Estimates, from a fitted model

ML-estimated band gap [eV]
Lu1.98Dy0.02S3: 3.16
Mo0.23W0.77S2 [No. 194]: 2.04
SeSbTe2: 0.56
CsEr2Na2Ga3Se9: 2.31
Cd4Sb2Cl3: 1.91
NdNi0.5Ir0.5O2: 1.11
Dy3AsO6: 3.94
CuSbPbS1.58Se1.42 [No. 31]: 1.08
TlTa3(TeO6)2: 3.71
Cu2ZnSnS0.9Se3.1: 1.16
Rb3Gd7Cu2O14: 2.18
BaLa2HfO6: 5.00
InP0.2Sb0.8: 0.24
BaNi3O4: 1.92
GaTe0.9Se0.1: 1.57
Sr2Y2NiPtO8: 2.38
Br4Pd: 1.15
Te3Ge2: 1.02
Li6In6Ge5Te18S4: 1.36
Tl2Hg1.92Cd0.08PdCl8 [No. 12]: 2.44
SrCl1.3Br0.7: 6.84
P5IO7: 4.16
KGaW2O8: 4.64
Sr0.8Ba0.2HfO3: 5.88